## Al$_{0.4375}$In$_{0.5625}$As/Ge$_{0.1875}$Si$_{0.8125}$ on a (001) GaAs substrate
ML-HSE06+SOC results
remark: this method failed a lab check
conduction-band offset (Si$_{0.8125}$Ge$_{0.1875}$ minus In$_{0.5625}$Al$_{0.4375}$As): -0.47 eV